Machine-learning estimates, not calculations

estimated HSE06 gives the hydrogen–cadmium complex (H$_{\mathrm{i}}$–Cd$_{\mathrm{Ga}}$) in β-gallium sesquioxide in C2/m (remark: shallow levels aren't counted) a (1+/0) thermodynamic transition level above the valence band edge of 0.57 eV.